Estimates, from a fitted model

Columns: ML-estimated melting point T_m [kelvin]; ML-estimated Debye characteristic temperature [K]; ML-estimated bulk modulus [gigapascals]; ML-estimated volume per atom [Å³/atom]
Ta3Rh5: 2100 301 250 15.02
rock-salt CeO: 2900 385 130 16.14
LuNiN2: 1800 393 170 10.97
Cs3LuBr6: 1100 116 14 41.4
Ba3Se4: 1500 181 36 32.7
IrRhSi [P-62m]: 1800 316 250 13.27
SrZrF6: 1100 298 41 16.00
Rb3CeBr6: 940 133 14 40.4
Ta3AsO6: 1900 368 170 13.11
GdPt5: 2200 260 190 17.63
AuGa39Na5: 540 258 53 19.87
NaB13: 2100 1139 170 7.98
Al5P6 [P3_221]: 1900 494 79 20.0
SrF: 1300 277 43 22.2
I4W: 760 107 16 36.1
Hf5Sn4: 2100 270 120 21.5
RbBa2H3I2: 980 164 19 29.2
RhF2: 1200 310 120 12.46
CsCo2Cl3: 790 154 18 26.1
GdGa11: 720 271 70 18.54
Na2ZnFeF7: 980 396 57 12.59
Cs12La3NdCl24: 1000 140 15 39.9
BaGd3: 1200 137 21 39.7
Cs6Gd3Zn2Cl19: 960 175 22 30.9